Estimates for ideal, clean interfaces

Within ML-estimated r²SCAN+rVV10, I4/mmm TiGa3(101) on P63mc Ru7B3(10-10) is found to have a work of interfacial separation of 4.21 J m⁻².
Within ML-estimated r²SCAN+rVV10, Pt2Ge(10-11) [P-62m] with a Ti4O5(001) [I4/m] overlayer is found to have a work of interfacial separation of 2.55 J m⁻².
P42/mnm TaO2(110) on Fd-3m C(110) was studied in ML-estimated r²SCAN+rVV10 (remark: this method failed a lab check: work of separation), where its work of interfacial separation equals 2.27 J m⁻².
Within ML-estimated r²SCAN+rVV10, Cs(100) [Im-3m] with an YbHg(111) [Pm-3m] overlayer is found to have a work of interfacial separation of 0.82 J m⁻².
Within ML-estimated r²SCAN+rVV10, Pm-3m Sc3InN(100) on R-3m Bi2GeTe4(0001) (remark: this method failed a lab check: work of separation) is found to have a work of interfacial separation of 1.93 J m⁻².
Within ML-estimated r²SCAN+rVV10, the Ti(0001)/TaN-ended tungsten carbide-structured TaN(10−11) interface (remark: this method has passed no lab check, and failed one on pairs that react) is found to have a work of separation (WoS) of 4.89 J m⁻².
Bi2O2Se(101) [I4/mmm] with a LuTaO4(010) [P2/c] overlayer was studied in ML-estimated r²SCAN+rVV10, where its work of interfacial separation equals 0.37 J m⁻².
Within ML-estimated r²SCAN+rVV10, Nb3B2(110) [P4/mbm] with a Bi(01-12) [R-3m] overlayer is found to have a work of interfacial separation of 2.91 J m⁻².
MgWO4(010) [P2/c] with an IrF3(10-11) [R-3c] overlayer was studied in ML-estimated r²SCAN+rVV10, where its work of interfacial separation equals 0.93 J m⁻².
Within ML-estimated r²SCAN+rVV10, CsPbBr3(010) [Pnma] with a KZnF3(100) [Pm-3m] overlayer is found to have a work of interfacial separation of 0.82 J m⁻².
LaMg2(100) [Fd-3m] with a PtGe2(110) [Pnnm] overlayer was studied in ML-estimated r²SCAN+rVV10, where its work of interfacial separation equals 2.84 J m⁻².
KErTe2(0001) [R-3m] with an AgAlTe2(101) [I-42d] overlayer was studied in ML-estimated r²SCAN+rVV10, where its work of interfacial separation equals 0.27 J m⁻².